At the ML-r2SCAN level, Li2CuPS4 in I-4 shows an effective mass of a hole (m*h) of 1.84 mₑ.
At the ML-r2SCAN+rVV10, averaged at 300 K level, CaZnBOF5 in P21/c, #14 shows a direction-averaged hole mass of 6.8 mₑ.
According to ML-r2SCAN+rVV10, Cs3RbP4Se9S3 in P21/m, #11 has an effective mass of a hole (m*h) of 2.68 mₑ.
At the ML-r2SCAN+U level, FeGa3O6 in P-1, #2 shows an effective mass of a hole (m*h) of 6.5 mₑ.
According to ML-r2SCAN+rVV10, C10H8S6O2Hf in Cmce, #64 has an effective mass of a hole (m*h) of 3.8 mₑ.
At the ML-r2SCAN+rVV10 level, Si3O4N2H2 in I-42d, #122 shows an effective mass of a hole (m*h) of 6.3 mₑ.
At the ML-r2SCAN level, Ca2GaTaO6 in P2, #3 shows an effective mass of a hole (m*h) of 3.6 mₑ.
According to ML-r2SCAN+rVV10, C26H20B2F8P8Pd in P-1, #2 has an effective mass of a hole (m*h) of 7.6 mₑ.
According to ML-r2SCAN, RbZn6Sb6PO24 in P4, #75 has an effective mass of a hole (m*h) of 5.6 mₑ.
According to ML-r2SCAN+rVV10, C13H14N6O6 in P-1, #2 has an effective mass of a hole (m*h) of 10.2 mₑ.
At the ML-r2SCAN+U level, LaTi3O6 in C2/m, #12 shows an effective mass of a hole (m*h) of 6.9 mₑ.
According to ML-r2SCAN, KLa(CO3)2 in Pmn21, #31 has an effective mass of a hole (m*h) of 3.4 mₑ.
At the ML-r2SCAN level, CaAl2SnAs4 in I-42m, #121 shows an effective mass of a hole (m*h) of 0.60 mₑ.
At the ML-r2SCAN level, GaSbSeS2 in Cmc21, #36 shows an effective mass of a hole (m*h) of 0.89 mₑ.
At the ML-r2SCAN level, CaCrF4 in I4/mcm, #140 shows an effective mass of a hole (m*h) of 26.2 mₑ.
At the ML-r2SCAN+rVV10 level, Tl2CoAuS3 in R3m shows an effective mass of a hole (m*h) of 1.05 mₑ.
According to ML-r2SCAN+U, CaV4O10 in P-1, #2 has an effective mass of a hole (m*h) of 6.2 mₑ.
At the ML-r2SCAN+rVV10 level, Al8Ga8SiSn7Te7S in P21/c, #14 shows an effective mass of a hole (m*h) of 0.39 mₑ.
At the ML-r2SCAN+rVV10 level, Sr4GeTe5 in I4/mmm, #139 shows an effective mass of a hole (m*h) of 0.33 mₑ.
According to ML-r2SCAN+U+rVV10, CsCaBiBr2Cl4 in P63mc, #186 has an effective mass of a hole (m*h) of 4.0 mₑ.
According to ML-r2SCAN+U, AcCr3ClO4F3 in P41212, #92 has an effective mass of a hole (m*h) of 13.3 mₑ.
At the ML-r2SCAN+U level, Tl3FeSiNi3F15 in P-1, #2 shows an effective mass of a hole (m*h) of 37 mₑ.
According to ML-r2SCAN, silver(I) tellurate in C2/c, #15 has an effective mass of a hole (m*h) of 3.16 mₑ.
At the ML model of a calculation of effective masses (r2SCAN on HSE06's structure, without spin-orbit coupling) level, AgBe2BTe4 in Pmn21, #31 shows a direction-averaged hole mass of 0.41 mₑ.